# Estimates from a network trained on simulations for real and hypothetical materials (not calculations)

[ML-DFT (r2SCAN)] hexagonal Hf9Sc2SnC2N9 (space group P63/mmc, hexagonal): plasma frequency = 3.6 eV
[ML-DFT (r2SCAN)] monoclinic Mg2Zn2Ga7 (space group C2/m, monoclinic): plasma frequency = 6.6 eV
[ML-r2SCAN, from the Fermi surface] tetragonal Mg3Au2Ga (space group P4/mmm, tetragonal): mean plasma frequency = 8.3 eV
[ML-DFT (r2SCAN)] monoclinic WOs2Ir (space group P2/m, monoclinic): plasma frequency = 6.2 eV
[ML-r2SCAN+rVV10] tetragonal Sr8GeBi5 (space group I-4, tetragonal): plasma frequency = 1.5 eV
[ML-DFT (r2SCAN)] CaRh2Sn (space group P-6m2): plasma frequency = 4.3 eV
[ML-DFT (r2SCAN)] orthorhombic Ca5AlGa (space group Pmmm, orthorhombic): plasma frequency = 1.9 eV
[ML-DFT (r2SCAN)] tetragonal Na2Ti2Sb2O (space group I4/mmm, tetragonal): plasma frequency = 1.2 eV
[ML-DFT (r2SCAN)] tetragonal Ti4ZnTe2 (space group I4/mcm, tetragonal): plasma frequency = 1.8 eV
[ML-DFT (r2SCAN)] monoclinic Ho2TaIn3B4 (space group Pm, monoclinic): plasma frequency = 4.0 eV
[ML-DFT (r2SCAN)] orthorhombic Ti6FeGe2Ru7 (space group Ibam, orthorhombic): plasma frequency = 2.2 eV
[ML-DFT (r2SCAN)] YAu4Pt (space group P-6m2): plasma energy in r2SCAN = 5.1 eV